In place of calculations or measurements, all entries below give a machine-learned model's estimate of what the named method would yield. Some random noise has been added.

In the case of an extra Cu atom between lattice sites trapped by a dopant-vacancy complex of composition As2V in Si (remark: all defects neutral), the interstitial trapping energy from surrogate HSE06 is 3.4 eV.
The table lists the surrogate HSE06 incremental binding energy (separate cluster and interstitial minus the combined complex, all neutral) for an interstitial Zn atom trapped by a dopant-vacancy complex of composition Te2V in Si as about 3.4 eV.
Estimated interstitial trapping energy for an interstitial Ni atom held at a vacancy decorated with three P on adjacent substitutional sites in silicon (remark: all defects neutral) (surrogate HSE06): 3.13 eV.
According to surrogate HSE06, the stepwise interstitial binding energy for a single Pt interstitial trapped by the dopant-decorated vacancy AsV in silicon (remark: all defects neutral) equals about 4.71 eV.
Turning to F at an interstitial site next to Ni at an interstitial site in germanium, the surrogate HSE06 association energy (energy released on pairing, with all species neutral) amounts to 0.8 eV.
The short answer is that the surrogate HSE06 pair binding strength (energy by which the neutral pair lies below its separate neutral constituents) for a defect pair in Si with a single Ag interstitial next to Hf substituting for Si is 2.11 eV.
The neutral binding energy (referenced to the two isolated neutral defects, positive if pairing is favoured) obtained with surrogate HSE06 for a single Pt interstitial and the O_Si substitutional defect in adjacent positions in the SiGe, ordered as zinc blende (the real alloy is random) lattice is 1.7 eV.
Surrogate HSE06 binding energy (cost of moving the two defects far apart, all species neutral) for the Se-on-Si substitution adjacent to one Zr atom in an interstitial position in Si: about 0.8 eV.
With surrogate HSE06, the binding energy (separated minus paired, all defects neutral) for one Cr atom in place of a host Ge atom immediately neighbouring an interstitial Sc atom in SiGe, ordered as zinc blende (the real alloy is random) is 2.12 eV.
[surrogate HSE06] The stepwise interstitial binding energy for the Pt interstitial bound to the Te2V complex in germanium (remark: all defects neutral) is 2.28 eV.
Within surrogate HSE06, the total binding energy for a complex of one vacancy and three Ga and one Sb on adjoining lattice sites in Ge (Fd-3m) (remark: all defects neutral) comes to about 3.0 eV.
The surrogate HSE06 result for the binding energy of the Mo-on-Si substitution and one Fe atom in an interstitial position side by side in Si (Fd-3m) (remark: all defects neutral) is 1.8 eV.
Within the surrogate HSE06 approximation, the stepwise interstitial binding energy for germanium containing the Zn_i defect attached to a single GaV defect (remark: all defects neutral) takes the value 4.1 eV.
Using surrogate HSE06, we find that the binding energy (drop in energy from two distant neutral defects to one neutral pair) for a complex of Pd at a site normally held by Ge and substitutional Co at nearest-neighbour separation in germanium is 0.0 eV.
Result for a defect pair in SiGe with a single N interstitial next to the C_i defect (remark: all defects neutral), surrogate HSE06 level, defect-defect binding energy: about 2.4 eV.
In this work, the defect-pair binding energy (all species neutral, positive for attraction) for SiGe (F-43m) with Li at an interstitial site sitting right next to an extra Cu atom between lattice sites at the surrogate HSE06 level is 0.85 eV.
For a system consisting of a monovacancy with one Ga and two In substituted in its first shell in Si (Fd-3m), the surrogate HSE06 total association energy (energy released when the vacancy and all dopants come together, all species neutral) is about 5.1 eV.
The pair binding strength (energy by which the neutral pair lies below its separate neutral constituents) that surrogate HSE06 assigns to the N-on-Si substitution and the Nb_i defect in adjacent positions in the SiGe, ordered as zinc blende (the real alloy is random) lattice is 2.6 eV.
